Estimates for ideal, clean interfaces

anti-ThCr2Si2-type Gd2BiO2(001)/tetragonal FePt(100) was studied in estimated r2SCAN+rVV10, where its work of separation (WoS) equals 3.31 J m-2. Within estimated r2SCAN+rVV10, orthorhombic Ni3B(010)/orthorhombic PdGe(101) is found to have a work of separation (WoS) of 3.88 J m-2. TaN(10-11) (P-62m)/α-Co2Si(001) was studied in estimated r2SCAN+rVV10, where its work of separation (WoS) equals 3.29 J m-2. I41/amd WB(001) on Pn-3m Cu2O(110) was studied in estimated r2SCAN+rVV10 (remark: this method failed a lab check: work of separation), where its work of separation (WoS) equals 2.11 J m-2. orthorhombic NbB(010)/tetragonal NbP(001) was studied in estimated r2SCAN+rVV10, where its work of separation (WoS) equals 4.21 J m-2. TiO2(101) (I41/amd)/rhombohedral RbLuSe2(0001) was studied in estimated r2SCAN+rVV10, where its work of separation (WoS) equals 0.36 J m-2. body-centered cubic Nb(110)/orthorhombic FeAl6(001) was studied in estimated r2SCAN+rVV10, where its work of separation (WoS) equals 3.82 J m-2. tetragonal Pt2Si(101)/cubic V3Sn(111) was studied in estimated r2SCAN+rVV10, where its work of separation (WoS) equals 4.13 J m-2. Ru(0001) on α-MoB-structured WB(112) was studied in estimated r2SCAN+rVV10 (remark: this method has passed no lab check, and failed one on pairs that react), where its interfacial cleavage energy equals 4.77 J m-2. Within estimated r2SCAN+rVV10, tetragonal BaNb7O9(001)/bcc Cr(110) is found to have a work of separation (WoS) of 1.88 J m-2. Within estimated r2SCAN+rVV10, Fm-3m LaSb(100) on P42/mnm RuO2(101) is found to have a work of separation (WoS) of 1.63 J m-2. Within estimated r2SCAN+rVV10, cubic NbC(100)/cubic Ir(111) is found to have a work of separation (WoS) of 3.83 J m-2. orthorhombic SrHfO3(001)/orthorhombic CaSnO3(100) was studied in estimated r2SCAN+rVV10, where its work of separation (WoS) equals 3.36 J m-2. Within estimated r2SCAN+rVV10, P4/mcc NbTe4(100) on Pm-3m RuAl(100) is found to have a work of separation (WoS) of 3.14 J m-2. Cmc21 Si2N2O(010) on Pnma Ca2Ge(100) was studied in estimated r2SCAN+rVV10, where its work of separation (WoS) equals 2.5 J m-2. W(110) on scheelite-structured LiYF4(112) was studied in estimated r2SCAN+rVV10 (remark: this method failed a lab check: a work of adhesion's change between two substrates), where its interfacial cleavage energy equals 0.63 J m-2. Within estimated r2SCAN+rVV10, body-centered cubic V(100)/NaCl-type HgPo(110) is found to have a work of separation (WoS) of 3.02 J m-2. rhombohedral LaCuO2(01-12)/tetragonal ZnF2(110) was studied in estimated r2SCAN+rVV10, where its work of separation (WoS) equals 0.86 J m-2. orthorhombic YGe3(010)/hexagonal Pt2Si3(10-10) was studied in estimated r2SCAN+rVV10, where its work of separation (WoS) equals 2.52 J m-2. Within estimated r2SCAN+rVV10, rhombohedral PdCoO2(01-15)/rhombohedral Sb(0001) is found to have a work of separation (WoS) of 1.77 J m-2. Within estimated r2SCAN+rVV10, Co(0001) on cubic perovskite-structured KMgF3(110) (remark: this method failed a lab check: a work of adhesion's change between two substrates) is found to have an interfacial cleavage energy of 0.52 J m-2. Within estimated r2SCAN+rVV10, rhombohedral InSe(0001)/tetragonal PtS(100) is found to have a work of separation (WoS) of 0.64 J m-2. C2/m Ni3Sn4(100) on P-3m1 Er2O2Se(0001) was studied in estimated r2SCAN+rVV10 (remark: this method failed a lab check: work of separation), where its work of separation (WoS) equals 1.22 J m-2. Cu(001) on scheelite-structured SrMoO4(112) was studied in estimated r2SCAN+rVV10 (remark: this method failed a lab check: a work of adhesion's change between two substrates), where its interfacial cleavage energy equals 0.83 J m-2. Within estimated r2SCAN+rVV10, cubic PbSe(110)/cubic KCl(110) is found to have a work of separation (WoS) of 0.62 J m-2. cubic SrZrO3(100)/cubic C(100) was studied in estimated r2SCAN+rVV10, where its work of separation (WoS) equals 2.22 J m-2. Within estimated r2SCAN+rVV10, rhombohedral Bi(0001)/rhombohedral TlBiS2(10-11) (remark: this method failed a lab check: work of separation) is found to have a work of separation (WoS) of 0.36 J m-2. Within estimated r2SCAN+rVV10, orthorhombic PtF4(010)/cubic SiC2N4(111) is found to have a work of separation (WoS) of 0.98 J m-2. cubic MgS(100)/cubic BaO(100) was studied in estimated r2SCAN+rVV10, where its work of separation (WoS) equals 0.42 J m-2. Within estimated r2SCAN+rVV10, Fd-3m Si(110) on R-3m Ba2PCl(10-14) is found to have a work of separation (WoS) of 1.1 J m-2. Within estimated r2SCAN+rVV10, hexagonal LiPd(10-10)/tetragonal Hf3Si2(100) is found to have a work of separation (WoS) of 3.82 J m-2. Pnma NaMgF3(010) on P-4m2 Si3Ge(110) [diamond structure (100)] was studied in estimated r2SCAN+rVV10, where its work of separation (WoS) equals 0.66 J m-2.